Machine-learning estimates, not calculations

4H-silicon carbide, B_C–N_i center | estimated HSE06 (remark: shallow levels aren't counted) | (+1/0) level relative to the valence band maximum 1.32 eV
diamond cubic silicon, Au_Si–Be_Si center | estimated HSE06 | pair binding energy (positive = bound) for Au_Si^+1 + Be_Si^-2 + h⁺ → (Au_Si–Be_Si)^0 1.66 eV